Machine-learning estimates, not calculations

a film of YIr2 (111) on Mo2C (010) was studied in ML-estimated r2SCAN+rVV10, where its W_sep equals 4.13 J/m².

Within ML-estimated r2SCAN+rVV10, P63mc ZnO(10-10) on I-42d AgAlTe2(101) is found to have a W_sep of 0.88 J/m².